According to ML-r²SCAN+rVV10, the C15 YRh$_2$(110)/monoclinic CuAl(10-1) interface (remark: this method failed a lab check) has a work of separation of 3.97 J m⁻².
According to ML-r²SCAN+rVV10, the hexagonal manganese arsenide (10-10)/monoclinic tantalum diantimonide (001) interface (remark: this method failed a lab check) has a work of separation of 2.07 J m⁻².
According to ML-r²SCAN+rVV10, the cubic calcium fluoride (110)/cubic zinc gallate (110) interface (remark: this method failed a lab check) has a work of separation of 0.99 J m⁻².
According to ML-r²SCAN+rVV10, the rhombohedral PdCoO$_2$(01-12)/hexagonal magnesium diboride (10-10) interface (remark: this method failed a lab check) has a work of separation of 2.98 J m⁻².
According to ML-r²SCAN+rVV10, the cubic ScPdSb(110)/tetragonal barium tungstate (001) interface (remark: this method failed a lab check) has a work of separation of 0.88 J m⁻².
According to ML-r²SCAN+rVV10, the tetragonal niobium dioxide (100)/trigonal lanthanum oxide (0001) interface, fit 2 (remark: this method failed a lab check) has a work of separation of 1.25 J m⁻².
At the ML-r²SCAN+rVV10 level, the orthorhombic zinc orthostannate (010) [spinel (110)]/monoclinic alumina(100) interface (remark: this method failed a lab check) shows a work of separation of 1.41 J m⁻².
At the ML-r²SCAN+rVV10 level, the trigonal Sb$_2$Te(0001)/cubic ScPtSb(110) interface (remark: this method failed a lab check) shows a work of separation of 0.94 J m⁻².
At the ML-r²SCAN+rVV10 level, the hexagonal copper(II) sulfide (0001)/tetragonal pentaniobium trisilicide (101) interface (remark: this method failed a lab check) shows a work of separation of 3.48 J m⁻².
At the ML-r²SCAN+rVV10 level, P4/mmm CoPt(101) on Fd-3m Co3O4(110) (remark: this method failed a lab check) shows a work of separation of 2.31 J m⁻².
At the ML-r²SCAN+rVV10 level, the α-Al(100)/cubic lutetium titanate (100) interface (remark: this method failed a lab check) shows a work of separation of 1.14 J m⁻².
At the ML-r²SCAN+rVV10 level, Pnma MoO3(100) on F-43m CdSe(100) (remark: this method failed a lab check) shows a work of separation of 0.29 J m⁻².
According to ML-r²SCAN+rVV10, the cubic lithium bromide (110)/hexagonal tungsten carbide (10-10) interface (remark: this method failed a lab check) has a work of separation of 0.45 J m⁻².
According to ML-r²SCAN+rVV10, the bcc lithium(110)/tetragonal copper gallium sulfide (110) interface (remark: this method failed a lab check) has a work of separation of 1.75 J m⁻².
At the ML-r²SCAN+rVV10 level, the cubic holmium monotelluride (100)/cubic Ca$_3$SnO(100) interface (remark: this method failed a lab check) shows a work of separation of 0.77 J m⁻².
According to ML-r²SCAN+rVV10, Fm-3m HfO2(111) on Fm-3m TiN(100) (remark: this method failed a lab check) has a work of separation of 1.47 J m⁻².
At the ML-r²SCAN+rVV10 level, the trigonal SrMg$_2$Sb$_2$(0001)/cubic strontium manganite (111) interface (remark: this method failed a lab check) shows a work of separation of 2.16 J m⁻².
According to ML-r²SCAN+rVV10, the tetragonal germanium dioxide (110)/orthorhombic iridium monosilicide (010) interface (remark: this method failed a lab check) has a work of separation of 1.57 J m⁻².
At the ML-r²SCAN+rVV10 level, Pbcn W2C(010) on R-3 CaPtF6(01-12) (remark: this method failed a lab check) shows a work of separation of 3.66 J m⁻².
According to ML-r²SCAN+rVV10, the rhombohedral indium monoselenide (0001)/silica(100) (P4$_1$2$_1$2) interface (remark: this method failed a lab check) has a work of separation of 0.75 J m⁻².
According to ML-r²SCAN+rVV10, the hexagonal NbAu$_2$(11-20)/orthorhombic AuSn$_4$(001) interface (remark: this method failed a lab check) has a work of separation of 2.18 J m⁻².
At the ML-r²SCAN+rVV10 level, the hexagonal tungsten diboride (0001)/chalcopyrite CaGeN$_2$(100) interface (remark: this method failed a lab check) shows a work of separation of 3.63 J m⁻².
At the ML-r²SCAN+rVV10 level, the orthorhombic zirconium monosilicide (001)/cubic titanium carbide (100) interface (remark: this method failed a lab check) shows a work of separation of 2.41 J m⁻².
At the ML-r²SCAN+rVV10 level, the monoclinic bismuth scandate (010)/cubic lanthanum hafnate (110) interface (remark: this method failed a lab check) shows a work of separation of 1.18 J m⁻².
According to ML-r²SCAN+rVV10, the hexagonal indium nitride (10-10)/cubic iridium triphosphide (100) interface (remark: this method failed a lab check) has a work of separation of 2.00 J m⁻².
According to ML-r²SCAN+rVV10, the orthorhombic aluminum tantalate (001)/cubic antiperovskite potassium auride oxide (110) interface, fit 2 (remark: this method failed a lab check) has a work of separation of 0.71 J m⁻².
At the ML-r²SCAN+rVV10 level, the fcc platinum(111)/orthorhombic Na$_3$AgO$_2$(001) interface (remark: this method failed a lab check) shows a work of separation of 1.08 J m⁻².
At the ML-r²SCAN+rVV10 level, P63/mmc Hf(0001) on Fd-3m Ge(111) (remark: this method failed a lab check) shows a work of separation of 3.15 J m⁻².
According to ML-r²SCAN+rVV10, the pyrite-type palladium diantimonide (100)/hexagonal nickel nitride (0001) interface (remark: this method failed a lab check) has a work of separation of 2.54 J m⁻².
According to ML-r²SCAN+rVV10, P63/mmc Ti(0001) on Pnma YAlO3(110) (remark: this method failed a lab check) has a work of separation of 2.50 J m⁻².
At the ML-r²SCAN+rVV10 level, Fm-3m Pd(100) on P-4m2 AlTmP2(100) [zincblende (110)] (remark: this method failed a lab check) shows a work of separation of 3.59 J m⁻².
According to ML-r²SCAN+rVV10, the hexagonal aluminum nitride (11-20)/orthorhombic lead bromide (100) interface (remark: this method failed a lab check) has a work of separation of 0.69 J m⁻².